# Surrogate-model predictions for possibly hypothetical materials (not first-principles results)

[ML-DFT (r2SCAN)] Hf3Cu2Zn in P4/mmm: interband ε2 at 5 eV = 9
[ML-DFT (r2SCAN)] RuIr5B4 in C2/m: interband ε2 at 5 eV = 11
[ML-DFT (r2SCAN)] Ca2Ni4P2Pd3 in C2/m: interband ε2 at 5 eV = 5.4
[ML-DFT (r2SCAN)] Y4Mg3Ni2Ir9Pt2 in Fm-3m: interband ε2 at 5 eV = 8.0
[ML-DFT (r2SCAN)] Ca3LaGa2 in Pmc2_1: interband ε2 at 5 eV = 4.8
[ML-DFT (r2SCAN)] HfNiMg2Ga4 in R-3m: interband ε2 at 5 eV = 9
[ML-DFT (r2SCAN)] La4Gd5SiSn4 in C2/c: interband ε2 at 5 eV = 7.9
[ML-DFT (r2SCAN)] CaPtSi2 in Cmcm: interband ε2 at 5 eV = 7.1
[ML-r²SCAN+rVV10] Sr2Y2InSb in Pmm2: interband ε2 at 5 eV = 6.0
[ML-DFT (r2SCAN)] CuHfZr2 in R3m: interband ε2 at 5 eV = 8.3
[ML-r²SCAN+rVV10] PtBi2 in C2/m: interband ε2 at 5 eV = 7.0
[ML-DFT (r2SCAN)] Y3Mg3Zn2Al in P-62m: interband ε2 at 5 eV = 6.1
[ML-DFT (r2SCAN)] BaZn10Sn in Pmmm: interband ε2 at 5 eV = 2.9
[ML-DFT (r2SCAN)] Rh5ZnAl4 in P4/mmm: interband ε2 at 5 eV = 5.0
[ML-DFT (r2SCAN)] AcZnSiRu2 in C2: interband ε2 at 5 eV = 7.3
[ML-DFT (r2SCAN)] YbHf2N2 in R-3m: interband ε2 at 5 eV = 5.2
[ML-DFT (r2SCAN)] Sc3Ti6Al9Zn6Ni2Ge in P4mm: interband ε2 at 5 eV = 11
[ML-DFT (r2SCAN)] YSc2InC in Cmcm: interband ε2 at 5 eV = 7.5
[ML-r²SCAN+rVV10] La6Ge2SbTe3 in C2/m: interband ε2 at 5 eV = 9
[ML-DFT (r2SCAN)] Pd2SnSb in C2/m: interband ε2 at 5 eV = 7.0
[ML-DFT (r2SCAN)] MgPtIn2B in P4/mmm: interband ε2 at 5 eV = 5.8
[ML-DFT (r2SCAN)] Hf6GaSn2 in P-62m: interband ε2 at 5 eV = 9
[ML-DFT (r2SCAN)] Hf3Rh12Cu in Cmmm: interband ε2 at 5 eV = 10
[ML-DFT (r2SCAN)] Sr4Ca8Ag2Pd7Pt in Pmn21: interband ε2 at 5 eV = 3.5
[ML-DFT (r2SCAN)] Ge4Ga4Sn in I4/mmm: interband ε2 at 5 eV = 4.0
[ML-DFT (r2SCAN)] Zr4Ni3Pt in Pm: interband ε2 at 5 eV = 10
[ML-DFT (r2SCAN)] Ni5CuSb2 in I4/mmm: interband ε2 at 5 eV = 10
[ML-DFT (r2SCAN)] Sr10Ge15Au3 in P-31m: interband ε2 at 5 eV = 6.8
[ML-DFT (r2SCAN)] Zr2Pt4Ag5 in Fmmm: interband ε2 at 5 eV = 7.6
[ML-DFT (r2SCAN)] Mg2AlGaPd10 in P4/mmm: interband ε2 at 5 eV = 5.2
[ML-DFT (r2SCAN)] SmZnSn in P6_3/mmc: interband ε2 at 5 eV = 9
[ML-DFT (r2SCAN)] ThCr2Si2-type PrIr2Si2: interband ε2 at 5 eV = 9